Surrogate-model predictions

{"compound": "zinc-blende InP", "space_group": "F-43m", "system": "S on P's site next to interstitial N", "method": "ML-HSE", "remark": "shallow levels aren't counted", "trap level E_t − E_v (+2/+1) [eV]": 0.08}
{"compound": "rutile TiO2", "system": "pair made of substitutional Mn on the Ti site and an interstitial H atom", "method": "estimated HSE", "remark": "shallow levels aren't counted", "trap depth E_c − E_t (0/-1) [eV]": 0.12}
{"compound": "diamond cubic Si", "space_group": "Fd-3m, no. 227", "system": "pair made of a substitutional P atom and an interstitial H atom", "method": "surrogate HSE", "pairing energy (neutral pair from neutral constituents, energy released on pairing) [eV]": 1.45}
{"compound": "ZrO2", "space_group": "P42/nmc", "system": "K migration by the interstitial mechanism, tetragonal, charge +1", "method": "ML-r²SCAN", "migration barrier [eV]": 1.85}